Q: What does ML-r2SCAN+U give for monoclinic Ca3V2Si4O14 (C2/c, monoclinic)?
A: The average electron effective mass is 21.6 m_0.

Task: estimate the ML-HSE06 result for CaRhAu (Imma).
Answer: estimated band gap 0.00 eV

Q: What does ML-r2SCAN+rVV10 with HSE06 band edges give for a substitutional F impurity at the Se site (FSe) in rhombohedral ordered GeTe0.25Se0.75 (R3m, rhombohedral) (growth conditions giving the lowest defect formation energy) (remark: further charges may be stable)?
A: The energy of defect formation with the Fermi level at the gap centre is 1.38 eV.

Task: estimate the ML-HSE06 result for Ra3AgO (C2/m).
Answer: estimated band gap 0.00 eV

Q: What does ML-r2SCAN+rVV10 give for the Ta2BiSe2 bilayer (remark: this method failed a lab check)?
A: The W_sep is 0.408 J/m².

Task: estimate the ML-HSE06 with spin–orbit coupling result for the InAs/InAlSb (In fraction 0.25) interface on In0.75Ga0.25As(001) (remark: this method failed a lab check).
Answer: ΔE_c (In0.25Al0.75Sb relative to InAs) 1.17 eV

Task: estimate the ML-r2SCAN+rVV10 result for the (100) face of monoclinic barium hypophosphite (Ba(H2PO2)2) (C2/c, monoclinic).
Answer: ionization energy 6.19 eV

Q: What does ML-r2SCAN give for YNiC2 (P4/nmm)?
A: The heat of formation is -0.35 eV per atom.

Q: What does ML-r2SCAN0 give for CsSc3O5 (Cmce) (remark: without LO-TO splitting)?
A: The highest Γ-point phonon frequency is 772 cm⁻¹.

Q: What does ML-r2SCAN give for triclinic Mg4Si2Rh3 (P-1, triclinic)?
A: The bulk modulus B is 109 GPa.

Q: What does ML-r2SCAN+rVV10, averaged at 300 K give for RbScO2 (Fd-3m)?
A: The average hole effective mass is 1.73 m_0.

Q: What does ML-r2SCAN give for a dilute solid solution of silicon in cubic molybdenum (Mo) (Im-3m, cubic)?
A: The ΔH_sol (elemental solute reference) is -0.54 eV.